Learned estimates of DFT results for known or invented materials (not simulated directly):

crystal  symmetry  functional  result
HfTiMoO6  P4_2nm  ML-r²SCAN+U  hole eff. mass (ab plane) 4.7 m_e
Hf5Mg3In2Pt2Rh8  P4/mmm  ML-r2SCAN meta-GGA  average volume per atom 16.4 Å³ per atom
KMnTlPbBr6  C2/c  ML-r²SCAN+rVV10  m*_h,∥c 2.62 m_e
Cd3SnPd6Ru4Pt2  P4/mmm  ML-r2SCAN meta-GGA  shear wave velocity 2.31 km s⁻¹